Estimated by a model fitted to DFT

[surrogate HSE06] AlN, Zn_Al–C_N center (remark: shallow levels aren't counted): (0/−1) defect level above the top of the valence band = 1.46 eV
[ML-estimated HSE06] MgO, Feᵢ–As_Mg center (remark: shallow levels aren't counted): (0/−1) defect level above the top of the valence band = 5.38 eV